Estimates, from a fitted model

# ML-estimated room-temperature thermal conductivity [W/(m K)]; ML-estimated modulus of rigidity [gigapascals]; ML-estimated bulk modulus [gigapascals]; ML-estimated Young's modulus [GPa]
Zn0.92Be0.08Se, 6.0 30.4 67 79
Nb3.24Sn0.76, 12 45.5 168 130
PtCo0.83Ni0.17S2, 8 47.0 128 120
Li2DyBr5, 0.63 11.0 20.8 28
MnNiO4Pb, 2.0 40.3 90 100
CoKSb, 4.4 13.4 25.1 35
GeS3Sr, 1.2 19.4 38.0 50
Al4Na3O9Rh, 3.5 39.3 94 100